These calculated values have been blurred a little, so none is exact.

Density functional theory with approximate r2SCAN+rVV10 with HSE06 band edges puts the valence band offset of Mo0.5W0.5Se2 with respect to phosphorene for monolayer phosphorene stacked on monolayer Mo0.5W0.5Se2 (remark: this method failed a lab check: barrier for holes) at about -0.40 eV.
Within approximate r2SCAN+rVV10 with HSE06 band edges, the valence band offset of ZrS2 with respect to PtSTe for PtSTe on ZrS2 (remark: unreliable, as it has next to no gap; this method failed a lab check: barrier for holes) comes to about -2.01 eV.
Going by approximate r2SCAN+rVV10 with HSE06 band edges, the valence band offset of Mo0.5W0.5Se2 with respect to MoSeTe for monolayer MoSeTe stacked on monolayer Mo0.5W0.5Se2 (remark: this method failed a lab check: barrier for holes) should be -0.95 eV.
Here the valence band offset of HfNBr with respect to SnSe2 for monolayer SnSe2 stacked on monolayer HfNBr (remark: this method failed a lab check: barrier for holes) is given by approximate r2SCAN+rVV10 with HSE06 band edges as about 0.12 eV.
[approximate r2SCAN+rVV10 with HSE06 band edges] The valence band offset of GeBi2Te4 with respect to Bi2Te2S for Bi2Te2S on GeBi2Te4 (remark: this method failed a lab check: barrier for holes) is about -0.42 eV.
